Learned estimates of DFT results for known or invented materials (not first-principles results):

Calculations on Al6(CN2)3N4 (space group C2/m) with ML-r2SCAN yield a formation energy of -0.92 eV per atom. Calculations on MgZr5N6 (space group C2/m) with ML-r2SCAN yield a resistivity at 300 K of 24.2 μΩ cm. Calculations on Bi on As's site in Zn2GeSiAs4 (space group I-4) with ML-HSE06 (remark: further charges may be stable) yield a transition level above valence band (0/-1) of 1.24 eV. With ML-HSE06, we obtain for N at the O position (NO) in Sr3Al3Ge2SbO14 (space group P321) (remark: further charges may be stable) a transition level above valence band (+1/0) of 1.35 eV.